Approximate values from a learned model for known or invented materials (not calculations):

orthorhombic Cu2SnTe3 (121)/hexagonal AlN (11-20) junction by ML-r2SCAN+rVV10 (remark: this method failed a lab check) → work of separation per unit area 0.80 J/m2
Fm-3m ScSb(100) on F-43m AlSb(110), fit 3 by ML-r2SCAN+rVV10 (remark: this method failed a lab check) → work of separation per unit area 0.61 J/m2
cubic Cu (111)/tetragonal Ag2ZnSnS4 (103) junction by ML-r2SCAN+rVV10 (remark: this method failed a lab check) → work of separation per unit area 1.62 J/m2
hexagonal Si3N4 (10-10)/orthorhombic SrCaSi (100) junction by ML-r2SCAN+rVV10 (remark: this method failed a lab check) → work of separation per unit area 2.50 J/m2
orthorhombic ZrGeTe4 (010)/HfO2 (010) [Pbca] junction by ML-r2SCAN+rVV10 (remark: this method failed a lab check) → work of separation per unit area 0.38 J/m2
Pm-3m YB6(111) on P42/mnm MgTa2O6(100) by ML-r2SCAN+rVV10 (remark: this method failed a lab check) → work of separation per unit area 1.05 J/m2
P-3m1 TiS2(0001) on Fm-3m Rh(100), fit 3 by ML-r2SCAN+rVV10 (remark: this method failed a lab check) → work of separation per unit area 2.21 J/m2
Im-3m W(110) on R-3m Ba2NF(10-14) by ML-r2SCAN+rVV10 (remark: this method failed a lab check) → work of separation per unit area 1.77 J/m2
tetragonal NbAs (001)/monoclinic Ga2O3 (100) junction by ML-r2SCAN+rVV10 (remark: this method failed a lab check) → work of separation per unit area 2.23 J/m2
hexagonal Ti (10-11)/rhombohedral KPrO2 (10-14) junction by ML-r2SCAN+rVV10 (remark: this method failed a lab check) → work of separation per unit area 1.61 J/m2
trigonal NiTe2 (0001)/cubic AgI (111)B junction by ML-r2SCAN+rVV10 (remark: this method failed a lab check) → work of separation per unit area 0.36 J/m2
cubic ScS (100)/cubic CdSe (111)A junction by ML-r2SCAN+rVV10 (remark: this method failed a lab check) → work of separation per unit area 0.69 J/m2
hexagonal SrPd5 (0001)/tetragonal SrMoO4 (001) junction by ML-r2SCAN+rVV10 (remark: this method failed a lab check) → work of separation per unit area 0.94 J/m2
P63mc Ru7B3(10-10) on F-43m BAs(111)B by ML-r2SCAN+rVV10 (remark: this method failed a lab check) → work of separation per unit area 3.43 J/m2
cubic ZnSe (110)/hexagonal Zr2N2S (0001) junction by ML-r2SCAN+rVV10 (remark: this method failed a lab check) → work of separation per unit area 0.51 J/m2
cubic Sc3InN (111)/hexagonal GaN (0001)A junction by ML-r2SCAN+rVV10 (remark: this method failed a lab check) → work of separation per unit area 4.23 J/m2